| Crystal | Symmetry | Theory | Im(ε) at 633 nm |
|---|---|---|---|
| TaNbNiRh | P4mm | ML-r²SCAN | 27.8 |
| Ti2BiAs | P63/mmc | ML-r²SCAN | 17.2 |
| Dy2Rh3Si5 | Ibam | ML-r²SCAN | 13.4 |
| ZrCu2 | P6/mmm | ML-r²SCAN | 26.2 |
| Mg3Pd2Cu3 | #189 | ML-r²SCAN | 9.1 |
| LiZrCu4 | #216 | ML-r²SCAN | 18.8 |
| V2MoC3 | C2/m | ML-r²SCAN | 18.6 |
| Th26H22N6S8 | P-1 | ML-r²SCAN+rVV10 | 10.9 |
| Ti2Ga2Sn10TeSe8 | #164 | ML-r²SCAN+rVV10 | 18.0 |
| Al3Rh2Ni | #123 | ML-r²SCAN | 12.2 |
| Sr2PtAuAl4 | #38 | ML-r²SCAN | 10.9 |
| YCo3AgGePd5 | #47 | ML-r²SCAN | 21.3 |
| RhIr2Mg4 | #166 | ML-r²SCAN | 20.4 |
| LaCoSb2 | P4/nmm | ML-r²SCAN | 13.0 |
| Hf2InP | #160 | ML-r²SCAN | 19.6 |
| ScHf2Mn3 | #123 | ML-r²SCAN | 9.5 |